Estimates for ideal, clean interfaces

Task: estimate the ML-r2SCAN+rVV10 result for cubic TaN(100) on top of ThSe2(100) (remark: this method failed a lab check: work of separation).
Answer: work of separation (WoS) 1.31 J/m²

Q: What does ML-r2SCAN+rVV10 give for Ir2Si(001) on top of YGe3(001)?
A: The work of separation (WoS) is 3.09 J/m².

Task: estimate the ML-r2SCAN+rVV10 result for I4/mcm W2B(101) on Pm-3m ScRh3(100).
Answer: work of separation (WoS) 5.8 J/m²

Q: What does ML-r2SCAN+rVV10 give for Mo5Si3(110) on top of WC(11-20)?
A: The work of separation (WoS) is 4.52 J/m².

Task: estimate the ML-r2SCAN+rVV10 result for Ta2N(0001) on top of Sr2PdO3(001) (remark: this method failed a lab check: work of separation).
Answer: work of separation (WoS) 2.09 J/m²

Q: What does ML-r2SCAN+rVV10 give for P4/mbm YB4(100) on P63/mcm Zr5Si3(0001)?
A: The work of separation (WoS) is 3.85 J/m².

Task: estimate the ML-r2SCAN+rVV10 result for BaNb7O9(001) on top of TiNiSn(100) (remark: this method failed a lab check: work of separation).
Answer: work of separation (WoS) 1.51 J/m²

Task: estimate the ML-r2SCAN+rVV10 result for cubic ZnS(100) on top of K2Pt(110).
Answer: work of separation (WoS) 0.86 J/m²

Task: estimate the ML-r2SCAN+rVV10 result for Mg(0001) on top of PbF2(110) (remark: this method failed a lab check: a work of adhesion's change between two substrates).
Answer: interfacial cleavage energy 0.77 J/m²

Task: estimate the ML-r2SCAN+rVV10 result for Fm-3m YB12(111) on P63/mmc Er(0001).
Answer: work of separation (WoS) 4.75 J/m²

Q: What does ML-r2SCAN+rVV10 give for Be(0001) on top of BaWO4(001) (remark: this method failed a lab check: a work of adhesion's change between two substrates)?
A: The interfacial cleavage energy is 0.52 J/m².

Q: What does ML-r2SCAN+rVV10 give for CuGaSe2(101) on top of ThCu2P2(0001)?
A: The work of separation (WoS) is 0.71 J/m².